Machine-learning estimates, not calculations

α-Al2O3, substitutional Fe on the Al site immediately neighbouring N at a site normally held by O by ML-HSE06 (remark: shallow levels aren't counted) -> +1/0 thermodynamic level (from VBM) 1.47 eV
wurtzite ZnO in P63mc, Zn_i defect with the Zn interstitial as its nearest neighbour by estimated HSE06 (remark: shallow levels aren't counted) -> +4/+2 ionization level above the VBM 1.99 eV
monoclinic Ga2O3, Te replacing an O atom beside substitutional Si on the O sublattice by surrogate HSE06 (remark: shallow levels aren't counted) -> transition level above valence band (+2/0) 2.51 eV
C in Fd-3m, interstitial Be beside Ge replacing a C atom by estimated HSE06 (remark: shallow levels aren't counted) -> transition level above valence band (+1/0) 3.26 eV
4H-SiC in P63mc, Mg_Si-K_i pair by ML-predicted HSE06 (remark: shallow levels aren't counted) -> ε(0/-1) above the valence band maximum 0.75 eV
zinc-blende GaAs, Mn_i defect paired with Ti on the Ga sublattice at nearest-neighbour distance by ML-estimated HSE06 (remark: shallow levels aren't counted) -> transition level for +2/+1 relative to the VBM 0.37 eV
beta-Si3N4 in P63/m, Ca on Si's site next to interstitial H by ML-predicted HSE06 (remark: shallow levels aren't counted) -> 0/-1 thermodynamic level (from VBM) 1.12 eV
wurtzite GaN, extra Be atom between lattice sites in the first coordination shell of a single Ge atom replacing Ga by surrogate HSE06 (remark: shallow levels aren't counted) -> ε(+3/+1) referenced to the valence band edge 2.68 eV